Surrogate-model predictions

* θ-Al2O3, N_O substitution beside As on the O site: ML-predicted HSE06 energy released by the reaction As_O(-1) + N_O(-1) → As_O–N_O(-2) -0.4 eV
* SiC [F-43m], -2 state of N_Si–V_Si pair, 3C: ML-HSE06 migration barrier 4.4 eV